Estimated by a model fitted to DFT

ML-estimated r2SCAN predicts that diffusion of interstitial arsenic in monoclinic InGaZnO<sub>4</sub> (space group P2/m) (ordered crystalline, q = +1) has a migration barrier of 0.82 eV.
surrogate r2SCAN gives diffusion of interstitial carbon in cubic InP (space group F-43m) (zinc-blende, q = +4) a migration barrier of 1.77 eV.
ML-predicted r2SCAN gives Sb migration by the interstitial mechanism in YOF (space group R-3m) (rhombohedral, charge +5) a migration barrier of 2.9 eV.
ML-r2SCAN gives O migration by the vacancy mechanism in NiSi2 (space group Fm-3m) (fluorite-type, on Si's site, paired with a vacancy of Si) a migration barrier of 1.7 eV.
ML-r2SCAN gives diffusion of interstitial magnesium in cubic SiC (space group F-43m) (3C, q = +2) a migration barrier of 2.54 eV.
surrogate HSE06 gives migration of the Y<sub>Mg</sub>–V<sub>Mg</sub> pair in cubic MgO (space group Fm-3m) (rock-salt, q = -1) a migration barrier of 2.83 eV.
estimated HSE06 gives As migration by the interstitial mechanism in GaN (space group P63mc) (wurtzite, charge +1) a migration barrier of 1.05 eV.
ML-predicted r2SCAN gives migration of the Ga<sub>Ta</sub>–V<sub>Ta</sub> pair in cubic Ta (space group Im-3m) (bcc) a migration barrier of 0.97 eV.
surrogate r2SCAN gives Au migration by the interstitial mechanism in Ge (space group Fd-3m) (diamond-cubic, charge -1) a migration barrier of 0.62 eV.
ML-predicted r2SCAN gives diffusion of interstitial beryllium in cubic CaF<sub>2</sub> (space group Fm-3m) (fluorite-type, q = +2) a migration barrier of 0.96 eV.
surrogate r2SCAN predicts that diffusion of interstitial aluminum in orthorhombic HfO<sub>2</sub> (space group Pca2<sub>1</sub>) (polar orthorhombic, q = -1) has a migration barrier of 1.53 eV.
estimated r2SCAN gives diffusion of interstitial lutetium in tetragonal TiO<sub>2</sub> (space group I4<sub>1</sub>/amd) (anatase, q = +3) a migration barrier of 1.56 eV.